Predictions of a model fitted to DFT.

At the ML-r²SCAN+rVV10 level, trigonal Ga6InSb29 (P3m1) shows a bulk modulus B0 of 40.9 GPa.
At the ML-r²SCAN+rVV10 level, Ca12Sb3AsIr2 (P-62m) shows a bulk modulus B0 of 43.3 GPa.